Calculated results with some random noise added

HfO2 [Pca21], Mg on Hf's site next to Zr on Hf's site
functional: approximate HSE06 hybrid DFT
remark: the host may rearrange around Mg_Hf(0)
association energy for (Mg(Hf)-Zr(Hf))^{×} formed from Mg(Hf)^{×} + Zr(Hf)^{×} (energy cost of separating the pair): 0.11 eV

zinc-blende GaAs [F-43m], Ga on As's site next to Te on As's site
functional: approximate HSE06 hybrid DFT
association energy for (Ga(As)-Te(As))′ formed from Ga(As)′′ + Te(As)^{•} (energy cost of separating the pair): 0.43 eV